Estimates for ideal, clean interfaces

[ML-r²SCAN+rVV10] CrB-type NiB(111)/orthorhombic PdP2O6(210) stack (remark: this method failed a lab check: work of separation): interfacial work of separation = 1.4 J/m²
[ML-r²SCAN+rVV10] Pm-3m Ti3AlN(111) on Fd-3m YNi2(110): interfacial work of separation = 4.1 J/m²
[ML-r²SCAN+rVV10] cubic LiZn(111)/tetragonal CoGa3(111) stack: interfacial work of separation = 1.9 J/m²
[ML-r²SCAN+rVV10] monoclinic CoGe(110)/orthorhombic Mo2C(101) stack: interfacial work of separation = 4.2 J/m²
[ML-r²SCAN+rVV10] Im-3m Cr(111) on P6/mmm TaB2(0001): interfacial work of separation = 4.7 J/m²
[ML-r²SCAN+rVV10] hexagonal TiB2(10-12)/cubic Ir3Ge7(110) stack: interfacial work of separation = 3.4 J/m²
[ML-r²SCAN+rVV10] Pm-3m Ti3AlN(100) on I41/amd Sn(100): interfacial work of separation = 2.2 J/m²
[ML-r²SCAN+rVV10] tetragonal CuAl2(110)/antifluorite Li2O(111) stack (remark: this method failed a lab check: work of separation): interfacial work of separation = 0.9 J/m²
[ML-r²SCAN+rVV10] CsCl-type NdHg(110)/tetragonal AgAlS2(110) stack (remark: this method failed a lab check: work of separation): interfacial work of separation = 1.4 J/m²
[ML-r²SCAN+rVV10] rhombohedral PdCoO2(01-12)/tetragonal CdSnAs2(101) stack (remark: this method failed a lab check: work of separation): interfacial work of separation = 0.8 J/m²
[ML-r²SCAN+rVV10] orthorhombic NbB(111)/orthorhombic Pt2Ge3(100) stack: interfacial work of separation = 3.4 J/m²
[ML-r²SCAN+rVV10] cubic Cu3Au(111)/orthorhombic BaCO3(100) stack (remark: this method failed a lab check: work of separation): interfacial work of separation = 0.7 J/m²